Predictions of a model fitted to DFT for materials that may not exist:

We ran ML-r2SCAN meta-GGA on ReIn6 intermetallic (space group Cmcm, orthorhombic) and found that its interband ε2 (2 eV) is 33. We ran ML-r2SCAN+rVV10 on Ce (111) on top of ZrSiO4 (101) (zircon type) (remark: this method failed a lab check) and found that its contact angle is 74 degrees. When the silver osmium boride AgOs2B2 (space group Fddd, orthorhombic) is calculated with ML-r2SCAN meta-GGA, the resistivity times mean free path along best axis is 15 ×10⁻¹⁶ Ω m². When Ag7Zn5In intermetallic (space group Imm2, orthorhombic) is calculated with ML-r2SCAN meta-GGA, the transverse sound speed is 1.8 km/s. We ran ML-r2SCAN+U shifted to the HSE06 gap on CaAl2O4 (calcium monoaluminate) (space group Fd-3m, cubic) and found that its onset of direct absorption at 10 per μm is 7.2 eV. We ran ML-r2SCAN meta-GGA on a neutral Cr vacancy defect in ZrCr2 intermetallic (space group Cmcm, orthorhombic) and found that its change of the net moment by a vacancy is 2.28 μB. When Y2NaO6 (space group P-31m) is calculated with ML-r2SCAN meta-GGA, the Poisson ratio is 0.34. When C2H9ClFeN3O3S (space group P-1, triclinic) is calculated with ML-r2SCAN+rVV10, the electron density of states mass is 16 m_e. We ran ML-r2SCAN meta-GGA on Hf5GaAl2 intermetallic (space group Pbam, orthorhombic) and found that its resistivity times mean free path along best axis is 16 ×10⁻¹⁶ Ω m². When Be3Ba4Sb6N3 (space group P4/mmm, tetragonal) is calculated with ML-r2SCAN+rVV10, the daylight through a 10 nm film is 52 %. We ran ML-r2SCAN meta-GGA on SrIrAl4 (space group Pmma) and found that its longitudinal sound speed is 5.1 km/s. When CsRb2LiBr4 (space group Cmcm) is calculated with ML-r2SCAN+rVV10, the hole mass (along c) is 5 m_e.